compound; theory; remark; per-atom formation energy [eV/atom]
amorphous Si–Al–Zr–O–N (25.3 at.% Si, 7.8 at.% Al, 4.1 at.% Zr, 47.1 at.% O and 15.7 at.% N); ML-r2SCAN+rVV10; a learned potential made the glass; -2.53
amorphous In65Al20Si15 oxide; ML-r2SCAN+rVV10; a learned potential made the glass; -2.26
amorphous Zn–In–Ge–Hf–O (15.7 at.% Zn, 10.5 at.% In, 10.1 at.% Ge, 4 at.% Hf and 59.7 at.% O); ML-r2SCAN+rVV10; a learned potential made the glass; -1.94
amorphous Ta39Hf38Zn23 oxide; ML-r2SCAN+rVV10; a learned potential made the glass; -3.08
amorphous Zn–Si–Al–W–O (17.8 at.% Zn, 10.8 at.% Si, 5.4 at.% Al, 4.6 at.% W and 61.4 at.% O); ML-r2SCAN+rVV10; a learned potential made the glass; -2.37
amorphous Al–Ta–Zr–O (14.2 at.% Al, 11.2 at.% Ta, 8.5 at.% Zr and 66.2 at.% O); ML-r2SCAN+rVV10; a learned potential made the glass; -3.25
amorphous Nb–Y–O (18.6 at.% Nb, 14 at.% Y and 67.4 at.% O); ML-r2SCAN+rVV10; a learned potential made the glass; -3.30
amorphous Si–Ge–O–N (32.3 at.% Si, 6.2 at.% Ge, 30.8 at.% O and 30.8 at.% N); ML-r2SCAN+rVV10; a learned potential made the glass; -1.75
amorphous Hf72Ge21Zr7 oxide; ML-r2SCAN+rVV10; a learned potential made the glass; -3.30
amorphous GeSiTeS (atomic ratio Ge:Si:Te:S = 18:7:64:11); ML-r2SCAN+rVV10; a learned potential made the glass; -0.02
amorphous Si63Mg19Te11Co7 oxide; ML-r2SCAN+rVV10; a learned potential made the glass; -2.69
Co0.67B0.27P0.06 glass; ML-r2SCAN; a learned potential made the glass; -0.05